Estimates for ideal, clean interfaces

Formula & Functional & Remark & Work of separation W_sep [J/m2] \\
\hline
film of Sr2Nb5O9(001) [P4/mmm] on SrAs(10-10) [P-62m] & ML-predicted r²SCAN+rVV10 & this method failed a lab check: work of separation & 1.3 \\
film of B13C2(01-15) [R-3m] on PrOI(001) [P4/nmm] & ML-predicted r²SCAN+rVV10 & this method failed a lab check: work of separation & 0.4 \\
film of YGe3(001) [Cmcm] on Cs2GeF6(111) [Fm-3m] & ML-predicted r²SCAN+rVV10 & this method failed a lab check: work of separation & 0.4 \\
I41/amd ZrSiO4(100) on Fm-3m MnO(100) & ML-predicted r²SCAN+rVV10 & - & 1.1 \\
film of PrH2(111) [Fm-3m] on MgSiAs2(110) [I-42d] & ML-predicted r²SCAN+rVV10 & this method failed a lab check: work of separation & 1.3 \\
film of Nb(110) [Im-3m] on Ag3Sn(001) [Pmmn] & ML-predicted r²SCAN+rVV10 & - & 2.9 \\
film of Nb4N5(100) [I4/m] on InN(0001)B [P63mc] & ML-predicted r²SCAN+rVV10 & this method failed a lab check: work of separation & 3 \\
film of HfTe3(001) [P21/m] on CoCr2O4(100) [Fd-3m] & ML-predicted r²SCAN+rVV10 & this method failed a lab check: work of separation & 0.4 \\
film of Ti2AlN(10-10) [P63/mmc] on BaPd(010) [Cmcm] & ML-predicted r²SCAN+rVV10 & - & 1.2 \\
Pm-3m CsAu(100) on Pmna PdP2O6(010) & ML-predicted r²SCAN+rVV10 & - & 0.8 \\
Ca(111) on HfSiO4(101) & ML-predicted r²SCAN+rVV10 & this method failed a lab check: a work of adhesion's change between two substrates & 1.6 \\
film of InAs(110) [F-43m] on CdSnP2(101) [I-42d] & ML-predicted r²SCAN+rVV10 & - & 0.9 \\
film of MgH2(110) [P42/mnm] on ZrSiO4(100) [I41/amd] & ML-predicted r²SCAN+rVV10 & - & 1.3 \\
film of Co2Si(100) [Pnma] on AuSn(10-11) [P63/mmc] & ML-predicted r²SCAN+rVV10 & - & 3 \\
Im-3m Na(100) on Im-3 IrAs3(100) & ML-predicted r²SCAN+rVV10 & this method failed a lab check: work of separation & 1.5 \\
Ag(001) on IrO2(110) & ML-predicted r²SCAN+rVV10 & this method has passed no lab check, and failed one on pairs that react & 1.8 \\
Pm-3m HfRu(111) on Im-3m W(110) & ML-predicted r²SCAN+rVV10 & - & 5 \\
P42/mnm SnO2(100) on I4/mmm Sr4As2O(001) & ML-predicted r²SCAN+rVV10 & - & 1.3 \\
film of Ge(111) [Fd-3m] on KErS2(0001) [R-3m] & ML-predicted r²SCAN+rVV10 & - & 0.4 \\
Be(0001) on Al-terminated AlB2(0001) & ML-predicted r²SCAN+rVV10 & this method has passed no lab check, and failed one on pairs that react & 2.4 \\
film of LaCuOS(102) [P4/nmm] on Sr2Nb2O7(010) [Cmc21] & ML-predicted r²SCAN+rVV10 & - & 0.9 \\
film of YTaO4(010) [P2/c] on ZnTe(110) [F-43m] & ML-predicted r²SCAN+rVV10 & - & 0.2 \\
film of CoSi(111) [P213] on Rb2S(111) [Fm-3m] & ML-predicted r²SCAN+rVV10 & this method failed a lab check: work of separation & 0.6 \\
film of WSi2(101) [I4/mmm] on Sr2Ge(010) [Pnma] & ML-predicted r²SCAN+rVV10 & this method failed a lab check: work of separation & 2 \\